Machine-learning estimates (not calculations).

ML-DFT-r2SCAN predicts that RhPtSi (F4̄3m, no. 216) has a ρ(300 K) of 3.91 μΩ·cm. ML-DFT-r2SCAN predicts that Hf₂TePdBr₇ (P4₂/mmc, no. 131) has a ρ(300 K) of 118 μΩ·cm. ML-DFT-r2SCAN predicts that Hf₂B₄Mo₂CN₃ (P3m1, no. 156) has a ρ(300 K) of 27.1 μΩ·cm. ML-DFT-r2SCAN gives Zn₂MgCa₈ (R32, no. 155) a ρ(300 K) of 45.6 μΩ·cm. ML-DFT-r2SCAN predicts that DyAl2C2 (P-3m1) has a ρ(300 K) of 16.4 μΩ·cm. ML-DFT-PBEsol predicts that CoRu₂Si (Cmm2, no. 35) has a ρ(300 K) of 58 μΩ·cm. ML-DFT-PBEsol predicts that Ru₃CuCo (P3m1, no. 156) has a ρ(300 K) of 14.6 μΩ·cm. ML-DFT-r2SCAN predicts that Y₅GeTe₄ (I4/m, no. 87) has a ρ(300 K) of 33.2 μΩ·cm. ML-DFT-r2SCAN predicts that ZnY₄N₂ (Cmcm, no. 63) has a ρ(300 K) of 79 μΩ·cm. ML-DFT-PBEsol gives SnNb₅TiTe (Fmmm, no. 69) a ρ(300 K) of 90 μΩ·cm. ML-DFT-r2SCAN predicts that Au₆ZrMg₅ (Immm, no. 71) has a ρ(300 K) of 20.5 μΩ·cm. ML-DFT-r2SCAN gives Y5O7 (C2/m) a ρ(300 K) of 62 μΩ·cm. ML-DFT-r2SCAN predicts that CuNi₃H (P6₃/mmc, no. 194) has a ρ(300 K) of 9.9 μΩ·cm. ML-DFT-r2SCAN predicts that Mn2B (Fddd) has a ρ(300 K) of 70 μΩ·cm. ML-PBEsol+SOC predicts that La3Ni4 (Cmcm) has a ρ(300 K) of 127 μΩ·cm. ML-DFT-r2SCAN predicts that ZnPdP (F4̄3m, no. 216) has a ρ(300 K) of 31.1 μΩ·cm.